Values estimated by a neural network for known or invented materials (not first-principles results).

Formula, Functional, Remark, Predicted band gap Eg including band-tail states [eV]
amorphous Si20.6Ta10.7Mg4.3O49N15.5, ML-r2SCAN, a learned potential made the glass, 2.70